Estimates for ideal, clean interfaces

Pnma PtSi(011) on P-3m1 PdTe2(0001) by estimated r2SCAN+rVV10 -> separation work 1.23 J m-2
cubic HfN(100) on top of tetragonal Nb5Si3(100) by estimated r2SCAN+rVV10 -> separation work 2.72 J m-2